# Surrogate-model predictions for real and hypothetical materials (not calculations)

ML-r²SCAN+U run on CaNbVS5 (Cm, no. 8) finished: E(lowest non-FM order) − E(FM) = -4 meV per magnetic atom
ML-r²SCAN+U run on Sr2La4V2Ni3O16 (R3m, no. 160) finished: E(lowest non-FM order) − E(FM) = -41 meV per magnetic atom
ML-r²SCAN+rVV10 run on MgIn2Ni5S9 (Cm, no. 8) finished: E(lowest non-FM order) − E(FM) = -101 meV per magnetic atom
ML-r²SCAN+U run on Li2Fe3AsO8 (P6_3mc, no. 186) finished: E(lowest non-FM order) − E(FM) = -54 meV per magnetic atom
ML-r²SCAN+U run on SrCu6O4 (Pbcn, no. 60) finished: E(lowest non-FM order) − E(FM) = -21 meV per magnetic atom
ML-r2SCAN run on Gd6AlInTeN (P-3m1, no. 164) finished: E(lowest non-FM order) − E(FM) = -6 meV per magnetic atom
ML-r2SCAN run on AlCuSi2 (C2, no. 5) finished: E(lowest non-FM order) − E(FM) = -2 meV per magnetic atom
ML-r²SCAN+U run on Cu4MnNiO6 (Cm, no. 8) finished: E(lowest non-FM order) − E(FM) = -40 meV per magnetic atom
ML-r²SCAN+U run on MnCu6NiBiO10 (Cm, no. 8) finished: E(lowest non-FM order) − E(FM) = -18 meV per magnetic atom
ML-r2SCAN run on Ca3Co8B6 (Fmmm, no. 69) finished: E(lowest non-FM order) − E(FM) = -3 meV per magnetic atom
ML-r²SCAN+U+rVV10 run on La2ZnNiO6 (C2/m, no. 12) finished: E(lowest non-FM order) − E(FM) = -3 meV per magnetic atom
ML-r2SCAN run on Bi6NpO12 (R-3, no. 148) finished: E(lowest non-FM order) − E(FM) = -4 meV per magnetic atom
ML-HSE06 run on SrGd2NiO5 (Immm, no. 71) finished: E(lowest non-FM order) − E(FM) = -39 meV per magnetic atom
ML-HSE06 run on La8Fe7CrO24 (P-1) finished: E(lowest non-FM order) − E(FM) = -153 meV per magnetic atom
ML-r2SCAN run on CsCeGeTeS3 (P1, no. 1) finished: E(lowest non-FM order) − E(FM) = -1 meV per magnetic atom
ML-r2SCAN run on KBa7Ni9Ru3Mg4GeAs15 (Pmm2, no. 25) finished: E(lowest non-FM order) − E(FM) = -1 meV per magnetic atom